Compound & Functional & Remark & Schottky barrier height for electrons [eV] \\
\hline
hexagonal NdGa$_{2}$(0001)/monoclinic Ga$_{2}$Se$_{3}$(010) stack & ML-r2SCAN+rVV10 with HSE06 band edges & this method failed a lab check; 4f levels left out & 0.61 \\